- film of NdS(100) (Fm-3m) on TiO(20-1) (C2/m): ML-r2SCAN+rVV10 contact potential -0.41 eV
- DyYVO6 (dysprosium yttrium vanadium oxide) [C2/m]: ML-r²SCAN minimum phonon thermal conductivity 1.11 W m⁻¹ K⁻¹
- LiNi3F9 (lithium nickel fluoride) [P6/mmm]: ML-r²SCAN DOS at the Fermi level 0.159 per eV per atom
- KBaH3 (potassium barium hydride) [Pm-3m]: ML-r²SCAN lattice vibrational free energy at 298 K 42 meV per atom